Every entry in this file is a machine-learned estimate of what the listed functional would return, not a calculated or measured result. Some random noise has been added.

Checked the ML-DFT (r2SCAN) relaxed work of separation (impurity left on the energetically preferred surface) for an overlayer of In(101) on La-terminated X1 oxyorthosilicate-structured La$_{2}$SiO$_{5}$(010) with magnesium at 8.9 atoms per nm² at the buried interface (remark: not checked against measurements) and got 1.1 J/m^2.
ML-DFT (r2SCAN) relaxed interfacial work of separation for an interface holding nitrogen at a coverage of 0.57 ML between Ir(111) and Ru-terminated caesium chloride-structured RuSi(111) (remark: not checked against measurements): about 2.37 J/m^2.
The ML-DFT (r2SCAN) work of adhesion (energy per area to part the interface into relaxed surfaces, leaving the impurity where the energy is lower) for the interface between Ni(111) and N-terminated ε-Fe2N-structured Ta$_{2}$N(11-21) containing hydrogen at an areal density of 12.7 nm^-2 (remark: not checked against measurements) is about 1.6 J/m^2.
At the ML-DFT (r2SCAN) level, the relaxed work of separation (cost per unit area of detaching the film, with the impurity on the more favourable face) for the Tl(0001)/HfO$_{2}$(210) (polar orthorhombic hafnia type) boundary decorated with 4.4e14 atoms/cm² of nitrogen (remark: not checked against measurements) is 0.4 J/m^2.
Density functional theory with ML-DFT (r2SCAN) puts the work of adhesion (energy per area to part the interface into relaxed surfaces, leaving the impurity where the energy is lower) for the K(110)/Si-terminated X1 oxyorthosilicate-structured La$_{2}$SiO$_{5}$(010) stack with nitrogen at an areal density of 2.4 nm^-2 between the layers (remark: not checked against measurements) at 1.10 J/m^2.
As for the Ru(0001)/rhombohedral perovskite-structured LaAlO$_{3}$(10-14) interface with hydrogen at 0.60 monolayer coverage (remark: this method failed a lab check: a work of adhesion's change between two substrates), the relaxed separation work (lower of the values for leaving the impurity on the film or on the substrate) with ML-r2SCAN+rVV10 comes out at 0.99 J/m^2.
Within ML-DFT (r2SCAN), the interfacial work of separation for the Rh(001)/lithium niobate-structured LiNbO$_{3}$(11-20) junction incorporating magnesium at 2/3 monolayer coverage (remark: not checked against measurements) comes to 1.2 J/m^2.
Evaluating the work of adhesion (energy per area to part the interface into relaxed surfaces, leaving the impurity where the energy is lower) for a layer of NiAl(110) on a substrate of WSi-terminated W5Si3-structured W$_{5}$Si$_{3}$(110) with nitrogen at a coverage of 3/4 ML sandwiched between them (remark: this method has passed no lab check, and failed one on pairs that react) with ML-r2SCAN+rVV10 gives about 1.77 J/m^2.
Evaluating the interfacial work of separation (both surfaces relaxed, impurity retained by the one that binds it more strongly) for the interface between Au(001) and MnP-structured NiSi(011) containing a sheet density of 1.1e15 hydrogen atoms per cm² (remark: this method has passed no lab check, and failed one on pairs that react) with ML-r2SCAN+rVV10 gives about 1.19 J/m^2.
For the film-substrate work of separation (including relaxation, with the impurity remaining on the surface where it is more stable) for an interface holding chlorine impurities at 5.9e14 cm⁻² between W(110) and Fe2P-structured Pd$_{2}$Si(10-11) (remark: this method has passed no lab check, and failed one on pairs that react), the ML-r2SCAN+rVV10 value is 0.75 J/m^2.
With the ML-r2SCAN+rVV10 functional, the work of separation (relaxed separated slabs minus the joined interface, per unit area, with the impurity on its preferred side) for Au(111) bonded to TiSi$_{2}$(111) (C49 type) with 6.8 atoms of nitrogen per square nanometre in between (remark: this method has passed no lab check, and failed one on pairs that react) works out to about 1.5 J/m^2.
With exchange and correlation described by ML-r2SCAN+rVV10, the relaxed work of separation (impurity left on the energetically preferred surface) for aluminium diboride-structured ScB$_{2}$(10-11) covered first with magnesium at an areal density of 4.8 nm^-2 and then with Cu(001) (remark: this method has passed no lab check, and failed one on pairs that react) is 3.0 J/m^2.
When Cd(0001) on litharge-structured SnO(001) with 1.1e15 manganese atoms per square centimetre trapped beneath the film (remark: not checked against measurements) is treated with ML-DFT (r2SCAN), the relaxed separation energy per unit area is about 0.8 J/m^2.
